Surrogate-model predictions

Calculations on trigonal AlPO4 (0001) with a rhombohedral ZnPtF6 (01-12) overlayer with ML-estimated r²SCAN+rVV10 yield a work of separation (WoS) of 0.95 J/m².

With ML-estimated r²SCAN+rVV10, we obtain for hexagonal AlN (10-10) with a hexagonal Co (0001) overlayer (remark: this method failed a lab check: work of separation) a work of separation (WoS) of 2.27 J/m².

With ML-estimated r²SCAN+rVV10, we obtain for face-centered cubic Pt (111) with a face-centered cubic Pd (100) overlayer a work of separation (WoS) of 3.7 J/m².

With ML-estimated r²SCAN+rVV10, we obtain for rhombohedral BiI3 (01-12) with an orthorhombic SiS2 (010) overlayer a work of separation (WoS) of 0.2 J/m².

Calculations on zinc-blende BN (111)B with a B2 YbIn (111) overlayer with ML-estimated r²SCAN+rVV10 (remark: this method failed a lab check: work of separation) yield a work of separation (WoS) of 2.41 J/m².

Calculations on hexagonal ZrNi3 (0001) with a cubic PtSn2 (111) overlayer with ML-estimated r²SCAN+rVV10 yield a work of separation (WoS) of 2.37 J/m².

Calculations on hexagonal TiB2 (0001) with an AlB2-type ThNi2 (10-11) overlayer with ML-estimated r²SCAN+rVV10 yield a work of separation (WoS) of 4.97 J/m².

With ML-estimated r²SCAN+rVV10, we obtain for orthorhombic MgSiN2 (100) with a zircon-type ThSiO4 (110) overlayer a work of separation (WoS) of 1.45 J/m².

With ML-estimated r²SCAN+rVV10, we obtain for Pm-3m ErMg(111) on Pnma GdGaO3(110) (remark: this method failed a lab check: work of separation) a work of separation (WoS) of 2.5 J/m².

With ML-estimated r²SCAN+rVV10, we obtain for Sb (0001) deposited on Mo2B (101) (remark: this method has passed no lab check, and failed one on pairs that react) an interfacial cleavage energy of 2.33 J/m².

With ML-estimated r²SCAN+rVV10, we obtain for Ccce AuSn4(110) on Pm-3m NbO(100) a work of separation (WoS) of 2.43 J/m².

Calculations on Zn (0001) deposited on MgO (001) with ML-estimated r²SCAN+rVV10 (remark: this method failed a lab check: a work of adhesion's change between two substrates) yield an interfacial cleavage energy of 0.51 J/m².

Calculations on Fm-3m ZrB12(110) on Im-3m W(110) with ML-estimated r²SCAN+rVV10 yield a work of separation (WoS) of 5.53 J/m².

With ML-estimated r²SCAN+rVV10, we obtain for β-ZrMo2O8 (20-1) with a trigonal Mg3Sb2 (0001) overlayer a work of separation (WoS) of 1.23 J/m².

Calculations on TiAl(101) on MoO3(100) (molybdite structure) with ML-estimated r²SCAN+rVV10 (remark: this method failed a lab check: a work of adhesion's change between two substrates) yield an interfacial cleavage energy of 3.36 J/m².

Calculations on Ir (001) deposited on MoSi2 (101) with ML-estimated r²SCAN+rVV10 (remark: this method has passed no lab check, and failed one on pairs that react) yield an interfacial cleavage energy of 5.07 J/m².

With ML-estimated r²SCAN+rVV10, we obtain for hexagonal Mo2GaC (0001) with a MgCu2-type HfMo2 (110) overlayer a work of separation (WoS) of 5.13 J/m².

Calculations on Pnma ZrGe(001) on C2/m AlNbO4(20-1) with ML-estimated r²SCAN+rVV10 (remark: this method failed a lab check: work of separation) yield a work of separation (WoS) of 1.75 J/m².

With ML-estimated r²SCAN+rVV10, we obtain for Pm-3m LaZn(111) on I4/mmm TiAl3(001) a work of separation (WoS) of 2.47 J/m².

Calculations on hexagonal Ti2GaC (0001) with a hexagonal CrSb (10-10) overlayer with ML-estimated r²SCAN+rVV10 yield a work of separation (WoS) of 3.11 J/m².

With ML-estimated r²SCAN+rVV10, we obtain for Pnma Pt3Ge2(001) on P-3m1 ZrS2(0001) (remark: this method failed a lab check: work of separation) a work of separation (WoS) of 0.37 J/m².

Calculations on chalcopyrite CaGeN2 (001) with a tetragonal Cr5B3 (101) overlayer with ML-estimated r²SCAN+rVV10 (remark: this method failed a lab check: work of separation) yield a work of separation (WoS) of 3.34 J/m².

Calculations on P-3m1 ThCu2P2(0001) on P-3m1 HfS2(0001) with ML-estimated r²SCAN+rVV10 yield a work of separation (WoS) of 0.45 J/m².

Calculations on P21/m MoTe2(001) on Pnma PdGe(111) with ML-estimated r²SCAN+rVV10 yield a work of separation (WoS) of 1.16 J/m².

With ML-estimated r²SCAN+rVV10, we obtain for hexagonal Nb2AlC (0001) with a β-Ta2N (10-10) overlayer a work of separation (WoS) of 4.52 J/m².

Calculations on M-GdNbO4 (010) with a face-centered cubic Pd (111) overlayer with ML-estimated r²SCAN+rVV10 (remark: this method failed a lab check: work of separation) yield a work of separation (WoS) of 0.86 J/m².

With ML-estimated r²SCAN+rVV10, we obtain for P63/mmc Cr2AlC(0001) on Pm-3m FeNi3(100) a work of separation (WoS) of 6.15 J/m².

With ML-estimated r²SCAN+rVV10, we obtain for tetragonal Hf3Si2 (110) with a tetragonal Ti5Te4 (100) overlayer a work of separation (WoS) of 2.7 J/m².

Calculations on orthorhombic perovskite YScO3 (100) with an orthorhombic LaGaO3 (001) overlayer with ML-estimated r²SCAN+rVV10 yield a work of separation (WoS) of 2.94 J/m².

With ML-estimated r²SCAN+rVV10, we obtain for Ag (001) deposited on corundum-type Al2O3 (11−20) (remark: this method failed a lab check: a work of adhesion's change between two substrates) an interfacial cleavage energy of 0.85 J/m².

With ML-estimated r²SCAN+rVV10, we obtain for hexagonal ZrB2 (11-20) with a FeB-type ZrGe (010) overlayer a work of separation (WoS) of 4.02 J/m².

Calculations on I4/m Zr5Te4(100) on I4/mmm Pt2Si(101) with ML-estimated r²SCAN+rVV10 yield a work of separation (WoS) of 1.31 J/m².